crystal	symmetry	functional	ε_2 at 1.25 eV excluding the intraband (Drude) term
MgY₃Al₈	P2/c, #13	ML-DFT (r2SCAN)	36
Eu2Ni2SiC	Immm	ML-DFT (r2SCAN)	19
SrRuSn₂	P2₁/m, #11	ML-DFT (r2SCAN)	18
VReSi₄	F222, #22	ML-DFT (r2SCAN)	10
ZrRhGa	P6̄m2, #187	ML-DFT (r2SCAN)	19
Co5Pt5Al2	I4/m	ML-DFT (r2SCAN)	36
Y₃Mg₃Co₄	R3̄m, #166	ML-DFT (r2SCAN)	29
Ba₁₅Sn₄	I4̄3d, #220	ML-DFT (r2SCAN)	18
YZrCu₂Sn₄	P4mm, #99	ML-DFT (r2SCAN)	25
Sr3Zn2O4	I-42m	ML-DFT (r2SCAN)	2.3
SmScRu₂Si₂	Pmn2₁, #31	ML-DFT (r2SCAN)	23
ErCrCoSi₂	P4/nmm, #129	ML-DFT (r2SCAN)	25
Ca₃Ru₄Al₂Sn₂	P3̄1m, #162	ML-DFT (r2SCAN)	26
Ni₂ZrSi	P6₃/mmc, #194	ML-DFT (r2SCAN)	19
GaSi₃Ag₂Ir₃Rh	Cmme, #67	ML-DFT (r2SCAN)	18
Ag5As	Amm2	ML-DFT (r2SCAN)	36